# Values estimated by a neural network for known or invented materials (not simulated directly)

ML-DFT-r2SCAN run on Ba2HfZrSb4 (space group #10) finished: B0 = 53 GPa
ML-DFT-r2SCAN run on Mg4Pt2GeSi (space group #187) finished: B0 = 105 GPa
ML-DFT-r2SCAN run on RbGaSi3O8 (space group P-1) finished: B0 = 46.8 GPa
ML-DFT-r2SCAN run on La14ScSn (space group #123) finished: B0 = 27.2 GPa
ML-DFT-r2SCAN run on Mg4MnGa4Ni5 (space group #25) finished: B0 = 100 GPa
ML-DFT-r2SCAN run on La2Ru2In (space group #15) finished: B0 = 83 GPa
ML-DFT-r2SCAN run on TaGaAlSi (space group #119) finished: B0 = 143 GPa
ML-r2SCAN+U run on LaCrIrO6 (space group #163) finished: B0 = 148 GPa